Crystal	Space group	System	Functional	Remark	Transition level above valence band (0/-1) [eV]
cubic ordered In0.875Al0.125P	F-43m, no. 216	phosphorus self-interstitial (P_i)	ML-r²SCAN+rVV10 with HSE06 band edges	further charges may be stable	1.22
rhombohedral BeTe2Zn	R3m, no. 160	tellurium vacancy (VTe)	ML-r²SCAN+rVV10 with HSE06 band edges	further charges may be stable	1.45
trigonal Hg7MgS4Se4	P-31m, no. 162	antisite selenium on the mercury sublattice (SeHg)	ML-DFT-HSE06	further charges may be stable	0.85
monoclinic O7Sc2Si2	C2/m, no. 12	gold dopant on a scandium site (AuSc)	ML-r²SCAN with HSE06 band edges	further charges may be stable	2.95
dolomite-type B2CaO6Sn	-	gallium dopant on a tin site (GaSn)	ML-DFT-HSE06	further charges may be stable	0.92
tetragonal CdGeN2	I-42d, no. 122	carbon dopant on a nitrogen site (CN)	ML-r²SCAN with HSE06 band edges	further charges may be stable	1.46
orthorhombic As3ScSr3	Cmce, no. 64	magnesium dopant on a scandium site (MgSc)	ML-r²SCAN+rVV10 with HSE06 band edges	further charges may be stable	0.22
monoclinic F6Na3Sc	P2_1/c, no. 14	fluorine self-interstitial (F_i)	ML-r²SCAN with HSE06 band edges	further charges may be stable	2.68
trigonal AgScSe2	P-3m1, no. 164	arsenic dopant on a selenium site (AsSe)	ML-DFT-HSE06	further charges may be stable	0.11
tetragonal AgAs2Ga3Se2	P-4m2, no. 115	carbon dopant on an arsenic site (CAs)	ML-DFT-HSE06	further charges may be stable	0.05
AgCuHgSiSe4	I-4	Sb on Se's site	ML-r²SCAN with HSE06 band edges	further charges may be stable	0.58
tetragonal AgGaSe4Zn2	I-42m, no. 121	arsenic dopant on a selenium site (AsSe)	ML-r²SCAN with HSE06 band edges	further charges may be stable	0.78
orthorhombic MgNb2O6	Pbcn, no. 60	nitrogen dopant on an oxygen site (NO)	ML-r²SCAN with HSE06 band edges	further charges may be stable	2.03
monoclinic NTb3Te3	P2_1/c, no. 14	nitrogen vacancy (VN)	ML-r²SCAN+rVV10 with HSE06 band edges	further charges may be stable; 4f levels left out	1.93
Nb2PS10	P21212	Cl on S's site	ML-DFT-HSE06	further charges may be stable	0.90
SiMoSe2S2	C2/c	As on Si's site	ML-r²SCAN+rVV10 with HSE06 band edges	further charges may be stable	1.05